## amorphous As53Ge10Ga10S27
ML-HSE06 hybrid DFT results
remark: a learned potential made the glass
estimated band gap excluding tail states: 1.9 eV

## Y0.4Al0.32Si0.2Ti0.08O1.64 glass
ML-HSE06 hybrid DFT results
remark: a learned potential made the glass
estimated band gap Eg including band-tail states: 4.8 eV

## Al0.38Mg0.24Ti0.2Si0.18O1.57 glass
ML-HSE06 hybrid DFT results
remark: a learned potential made the glass
estimated band gap Eg including band-tail states: 4.6 eV

## amorphous Si88Ti12 oxide
ML-HSE06 hybrid DFT results
remark: a learned potential made the glass
estimated band gap Eg including band-tail states: 5.4 eV

## Ge0.13Si0.23As0.15S0.49 glass
ML-HSE06 hybrid DFT results
remark: a learned potential made the glass
estimated band gap excluding tail states: 2.6 eV

## amorphous As72Sc28 oxynitride with 29% N
ML-HSE06 hybrid DFT results
remark: a learned potential made the glass
estimated band gap Eg including band-tail states: 3.5 eV

## non-crystalline Ge$_{22}$Te$_{64}$Se$_{14}$ (at.%)
ML-r²SCAN+D3 results
remark: a learned potential made the glass
estimated band gap excluding tail states: 1.0 eV

## yttrium aluminum oxynitride glass (Al/(Y+Al) = 0.08, N/(N+O) = 0.06)
ML-HSE06 hybrid DFT results
remark: a learned potential made the glass
estimated band gap Eg including band-tail states: 4.0 eV

## amorphous Sc$_{14}$Ge$_{25}$As$_{27}$Sb$_{29}$Se$_{5}$ (at.%)
ML-r²SCAN+D3 results
remark: a learned potential made the glass
estimated band gap excluding tail states: 1.4 eV

## Ge0.13As0.04Te0.13S0.7 glass
ML-HSE06 hybrid DFT results
remark: a learned potential made the glass
estimated band gap excluding tail states: 2.5 eV

## amorphous Sb63Sc24Y13 oxide
ML-r2SCAN meta-GGA results
remark: a learned potential made the glass
estimated band gap Eg including band-tail states: 3.0 eV

## Al0.48Si0.23La0.23Y0.06O1.61 glass
ML-r2SCAN meta-GGA results
remark: a learned potential made the glass
estimated band gap Eg including band-tail states: 4.3 eV

## strontium silicon tantalum oxynitride glass (Si/(Sr+Si+Ta) = 0.36, Ta/(Sr+Si+Ta) = 0.1, N/(N+O) = 0.14)
ML-r2SCAN meta-GGA results
remark: a learned potential made the glass
estimated band gap Eg including band-tail states: 3.4 eV

## Si0.5Al0.43Sr0.07O1.72 glass
ML-HSE06 hybrid DFT results
remark: a learned potential made the glass
estimated band gap Eg including band-tail states: 5.6 eV

## silicon lanthanum magnesium oxynitride glass (La/(Si+La+Mg) = 0.19, Mg/(Si+La+Mg) = 0.09, N/(N+O) = 0.34)
ML-r2SCAN meta-GGA results
remark: a learned potential made the glass
estimated band gap Eg including band-tail states: 3.3 eV

## magnesium tellurium oxynitride glass (Te/(Mg+Te) = 0.46, N/(N+O) = 0.22)
ML-HSE06 hybrid DFT results
remark: a learned potential made the glass
estimated band gap Eg including band-tail states: 3.2 eV

## Si0.4As0.08Se0.52 glass
ML-r²SCAN+D3 results
remark: a learned potential made the glass
estimated band gap excluding tail states: 2.1 eV

## Si0.18Te0.17Se0.65 glass
ML-HSE06 hybrid DFT results
remark: a learned potential made the glass
estimated band gap excluding tail states: 2.1 eV

## Ge0.14As0.22Sb0.25Te0.18Se0.21 glass
ML-r²SCAN+D3 results
remark: a learned potential made the glass
estimated band gap excluding tail states: 1.1 eV

## amorphous Sb56Y44 oxynitride with 34% N
ML-HSE06 hybrid DFT results
remark: a learned potential made the glass
estimated band gap Eg including band-tail states: 3.0 eV

## amorphous S54Mg29Ta17 oxide
ML-HSE06 hybrid DFT results
remark: a learned potential made the glass
estimated band gap Eg including band-tail states: 5.0 eV

## amorphous As19Sn8Si14S55Se4
ML-r²SCAN+D3 results
remark: a learned potential made the glass
estimated band gap excluding tail states: 2.1 eV

## amorphous Si79Ti21 oxynitride with 26% N
ML-HSE06 hybrid DFT results
remark: a learned potential made the glass
estimated band gap Eg including band-tail states: 3.1 eV

## Si0.03Sb0.27Se0.7 glass
ML-r²SCAN+D3 results
remark: a learned potential made the glass
estimated band gap excluding tail states: 1.1 eV